1. non-crystalline W$_{33}$Si$_{26}$S$_{22}$Se$_{19}$: ML-DFT (r2SCAN) (remark: a learned potential made the glass) total dielectric constant (electronic + ionic) 13.2
2. triclinic TiSiOF$_6$ in P-1: ML-hybrid DFT (HSE06) predicted energy gap 5.84 eV
3. SrS(100) [Fm-3m]/TlBiS$_2$(10-14) [R-3m]: ML-r2SCAN+rVV10 (remark: this method failed a lab check) work of separation 0.71 J m⁻²
4. monoclinic Zn$_2$GeO$_4$ in Cc, Zn$_\text{i}$ diffusion, ion charge: 2, path: the easiest: ML-HSE06 on a learned potential's paths migration barrier 0.54 eV
5. tetragonal Ca$_4$SnS$_5$ (calcium tin sulfide) in I4: ML-hybrid DFT (HSE06) optical dielectric constant 5.80
6. monoclinic Ge$_{15}$Sn$_{16}$O$_{45}$(TeO$_3$) in C2, (20-1) surface plane: ML-DFT (r2SCAN) surface formation energy 0.49 J m⁻²
7. SrPt2Si in R-3m: ML-DFT (r2SCAN) electron-phonon resistivity at 300 K 14.3 μΩ cm
8. P63/mmc Ru(0001) on P42/mnm MgF2(100): ML-r2SCAN+rVV10 (remark: this method failed a lab check) work of separation 0.55 J m⁻²